{"compound": "gallium-germanium-silicon-selenium-sulfur glass (11 at.% Ga, 21 at.% Ge, 15 at.% Si, 27 at.% Se and 26 at.% S)", "method": "ML-r2SCAN+D3", "remark": "a learned potential made the glass", "energy of formation [eV per atom]": -0.3}
{"compound": "(Si0.73Ti0.27)O2 glass", "method": "ML-r2SCAN meta-GGA", "remark": "a learned potential made the glass", "energy of formation [eV per atom]": -2.9}
{"compound": "amorphous As43Ge14Se37S6", "method": "ML-r2SCAN+D3", "remark": "a learned potential made the glass", "energy of formation [eV per atom]": 0.0}
{"compound": "Si30.4Mg6.3Y2.8O38.7N21.8 glass", "method": "ML-r2SCAN meta-GGA", "remark": "a learned potential made the glass", "energy of formation [eV per atom]": -2.2}
{"compound": "gallium-germanium-tellurium glass (8 at.% Ga, 9 at.% Ge and 83 at.% Te)", "method": "ML-r2SCAN+D3", "remark": "a learned potential made the glass", "energy of formation [eV per atom]": 0.0}
{"compound": "Sr-Ta-Si-O glass (cation ratio Sr:Ta:Si = 40:34:26)", "method": "ML-r2SCAN meta-GGA", "remark": "a learned potential made the glass", "energy of formation [eV per atom]": -3.1}
{"compound": "gallium-antimony-selenium glass (12 at.% Ga, 19 at.% Sb and 69 at.% Se)", "method": "ML-r2SCAN+D3", "remark": "a learned potential made the glass", "energy of formation [eV per atom]": -0.2}
{"compound": "amorphous Si61Al24La15 oxynitride with 17% N", "method": "ML-r2SCAN meta-GGA", "remark": "a learned potential made the glass", "energy of formation [eV per atom]": -2.7}
{"compound": "germanium-silicon-arsenic-tellurium glass (16 at.% Ge, 14 at.% Si, 18 at.% As and 52 at.% Te)", "method": "ML-r2SCAN+D3", "remark": "a learned potential made the glass", "energy of formation [eV per atom]": 0.1}
{"compound": "Al19.8Si19.4Sr2.1O35.3N23.5 glass", "method": "ML-r2SCAN meta-GGA", "remark": "a learned potential made the glass", "energy of formation [eV per atom]": -2.2}
{"compound": "Si30.1Ta4.5O52.9N12.4 glass", "method": "ML-r2SCAN meta-GGA", "remark": "a learned potential made the glass", "energy of formation [eV per atom]": -2.5}
{"compound": "Si26.4Al11.9O43.8N17.9 glass", "method": "ML-r2SCAN meta-GGA", "remark": "a learned potential made the glass", "energy of formation [eV per atom]": -2.3}
{"compound": "arsenic-antimony-sulfur glass (47 at.% As, 15 at.% Sb and 38 at.% S)", "method": "ML-r2SCAN+D3", "remark": "a learned potential made the glass", "energy of formation [eV per atom]": 0.0}
{"compound": "Ti-Si-Sc-O glass (cation ratio Ti:Si:Sc = 49:45:6)", "method": "ML-r2SCAN meta-GGA", "remark": "a learned potential made the glass", "energy of formation [eV per atom]": -3.0}
{"compound": "Ta-Ge-Al-Ti-O glass (cation ratio Ta:Ge:Al:Ti = 51:32:10:7)", "method": "ML-r2SCAN meta-GGA", "remark": "a learned potential made the glass", "energy of formation [eV per atom]": -2.7}
{"compound": "Si35.3Al2.3O39.3N23.1 glass", "method": "ML-r2SCAN meta-GGA", "remark": "a learned potential made the glass", "energy of formation [eV per atom]": -2.1}
{"compound": "Si23.2Sc12.9Ti3.1O38.3N22.5 glass", "method": "ML-r2SCAN meta-GGA", "remark": "a learned potential made the glass", "energy of formation [eV per atom]": -2.4}
{"compound": "amorphous Sb62Sr38 oxide", "method": "ML-r2SCAN meta-GGA", "remark": "a learned potential made the glass", "energy of formation [eV per atom]": -2.3}
{"compound": "Si29.9La4.9Mg3O46N16.2 glass", "method": "ML-r2SCAN meta-GGA", "remark": "a learned potential made the glass", "energy of formation [eV per atom]": -2.5}
{"compound": "amorphous Mg78Si22 oxide", "method": "ML-r2SCAN meta-GGA", "remark": "a learned potential made the glass", "energy of formation [eV per atom]": -2.9}
{"compound": "amorphous Si81Sc13Ta6 oxide", "method": "ML-r2SCAN meta-GGA", "remark": "a learned potential made the glass", "energy of formation [eV per atom]": -3.0}
{"compound": "Al-Si-Mg-O glass (cation ratio Al:Si:Mg = 47:34:19)", "method": "ML-r2SCAN meta-GGA", "remark": "a learned potential made the glass", "energy of formation [eV per atom]": -3.0}
{"compound": "Al28.1Ta11.5O39.9N20.6 glass", "method": "ML-r2SCAN meta-GGA", "remark": "a learned potential made the glass", "energy of formation [eV per atom]": -2.4}
{"compound": "arsenic-selenium-sulfur glass (70 at.% As, 6 at.% Se and 24 at.% S)", "method": "ML-r2SCAN+D3", "remark": "a learned potential made the glass", "energy of formation [eV per atom]": 0.0}